# A fitted model's guesses (not simulated directly)

Formula  Space group  Functional  Bulk over shear modulus
Ni6BAs  #25  ML-r²SCAN  3.31
Ba3Nb12Fe2Ge7C6  #166  ML-r²SCAN  1.73
NiPd2O5  #1  ML-r²SCAN  2.21
Ca3Sn7  #12  ML-r²SCAN  2.24
AlY2Mn  #123  ML-r²SCAN  1.59
Y2MnMoN4  #10  ML-r²SCAN  1.57
Pa2Mn2GaSi2  #166  ML-r²SCAN  1.43
NbAl2  Cmmm  ML-r²SCAN  1.56
CaMg4Hf  #51  ML-r²SCAN  1.60
TiZn3Ga3Co2Ni2Ag  #216  ML-r²SCAN  2.66
C2H6N4KO4P  C2/c  ML-r2SCAN+rVV10  2.40
MnCo2Ga4  #65  ML-r²SCAN  1.74
Sc4TcGa  F-43m  ML-r²SCAN  2.71
Sc3Ir2Pd3  P-62m  ML-r²SCAN  2.91
Ba3Sn2P4  Pban  ML-r2SCAN+rVV10  1.67
Zn2Ga3Pd25O5  #123  ML-r²SCAN  4.26
La2Co3RuGe4  #115  ML-r²SCAN  1.57
TiNbOP  #186  ML-r²SCAN  1.90
Ti4C3N  #221  ML-r²SCAN  1.28
GdIrAu  #189  ML-r²SCAN  3.04
Mg2Ta3In3Bi7  #129  ML-r²SCAN  2.53
LaNiCoGe2  #156  ML-r²SCAN  1.79
Hf5S4  I4/m  ML-r²SCAN  2.48
Ba9Sr3Pt2Au4  #160  ML-r²SCAN  2.19